This document contains no calculations or measurements, only machine-learned estimates of what each named method would give. Some random noise has been added.

Q: What is the estimated HSE06 neutral complex binding energy for a single Fe adatom and Cr on the W sublattice on neighbouring sites in monolayer WS2? A: 2.30 eV.
If estimated r2SCAN+rVV10 is used for the interface between In(101) and corundum-type Al2O3(0001) containing 7.7 O atoms per square nanometre (remark: this method failed a lab check: a work of adhesion's change between two substrates), the resulting relaxed work of separation (impurity left on the energetically preferred surface) is 2.0 J/m2.
For the 1NN complex of substitutional Ru on the Ti site with an interstitial Zn atom in rutile TiO2, the pair dissociation energy (energy needed to split the neutral pair into isolated neutral defects) expected from estimated HSE06 is 2.70 eV.
Estimated r2SCAN predicts the segregation energy per atom (most stable interface position minus a position inside the semiconductor) for S substituting for Si at the interface between amorphous Hf0.6Mg0.4O1.6 and Si(001) (remark: an idealized interface; a learned potential made the glass) to be -1.4 eV.
For the interface between Cu(001) and rock salt-type TiN(001) containing Cl at 1/3 monolayer coverage (remark: not checked against measurements), estimated r2SCAN gives the relaxed work of separation as 0.3 J/m².
For the Sn (white tin)/Ge(001) heterointerface hosting a single Se atom replacing Ge (remark: an idealized interface), we find the estimated r2SCAN segregation energy (final minus initial energy as the dopant leaves the semiconductor interior for the best interface site) to be -1.8 eV.
Estimated HSE06 trap binding energy (last interstitial only, all species neutral, positive if trapped) for one Mo atom in an interstitial position bound to a single C2V defect in silicon: 3.88 eV.
Property: segregation energy (negative when the best interface site is more stable than a site inside the semiconductor); system: N at a site normally held by Si at the interface between BaGe and Si(111) (remark: an idealized interface); estimated r2SCAN value: about -2.74 eV.
Density functional theory with estimated HSE06 puts the pair binding strength (energy by which the neutral pair lies below its separate neutral constituents) for the nearest-neighbour configuration of interstitial Fe and one Hf atom in an interstitial position in bixbyite Sc2O3 at 0.8 eV.
The predicted dopant segregation energy for interstitial vanadium at an interface site in the TiAl2/Si(001) stack (remark: an idealized interface), using estimated r2SCAN, is -2.3 eV.
Applied to bixbyite In2O3 containing the vanadium-on-In substitution and the Ge_In substitutional defect as nearest neighbours, estimated HSE06 gives the binding energy (separated minus paired, all defects neutral) as about 0.01 eV.
